Surrogate-model predictions

Compound; System; Functional; Result
rutile (titanium dioxide); Cl_O-Nb_Ti pair; estimated hybrid DFT (HSE06); E_bind (Cl_O^{+} + Nb_Ti^{+} -> (Cl_O-Nb_Ti)^{2+}, isolated defects minus complex) -0.15 eV
monoclinic gallium oxide; Be_Ga-Sb_Ga pair; surrogate hybrid DFT (HSE06); E_bind (Be_Ga^{-} + Sb_Ga^{0} -> (Be_Ga-Sb_Ga)^{-}, isolated defects minus complex) 0.27 eV